ML-r2SCAN+rVV10 gives P21/m ZrSe3(001) on R-3m CsICl2(10-11) (remark: this method failed a lab check) a work of separation of 0.19 J/m². ML-r2SCAN meta-GGA gives the tetragonal CuInGa(112) surface (#129) an adsorption energy of F by r2SCAN of -0.80 eV.